ML estimates for real and hypothetical materials

At the ML-r2SCAN+rVV10 level, amorphous Si12Te42S46 (remark: a learned potential made the glass) shows a material density of 3.84 g cm⁻³.
At the ML-r2SCAN+rVV10 level, amorphous Ge31Se13Te56 (remark: a learned potential made the glass) shows a material density of 5.20 g cm⁻³.
According to ML-r2SCAN+rVV10, amorphous 38.3Ga$_{2}$O$_{3}$–31.8B$_{2}$O$_{3}$–16.8Y$_{2}$O$_{3}$–13.1TiO$_{2}$ (mol%) (remark: a learned potential made the glass) has a material density of 4.15 g cm⁻³.
At the ML-r²SCAN level, amorphous Fe$_{73}$N$_{27}$ (remark: a learned potential made the glass) shows a material density of 7.00 g cm⁻³.
According to ML-r2SCAN+rVV10, amorphous 67In$_{2}$O$_{3}$–33La$_{2}$O$_{3}$ (mol%) (remark: a learned potential made the glass) has a material density of 6.59 g cm⁻³.
At the ML-r²SCAN level, Fe$_{50}$Co$_{18}$Nb$_{21}$W$_{11}$ glass (remark: a learned potential made the glass) shows a material density of 9.71 g cm⁻³.
At the ML-r2SCAN+rVV10 level, amorphous 87ZnO–7.9In$_{2}$O$_{3}$–5.1Y$_{2}$O$_{3}$ (mol%) (remark: a learned potential made the glass) shows a material density of 5.76 g cm⁻³.
At the ML-r2SCAN+rVV10 level, amorphous Hf$_{60}$Ga$_{8}$S$_{32}$ (remark: a learned potential made the glass) shows a material density of 11.29 g cm⁻³.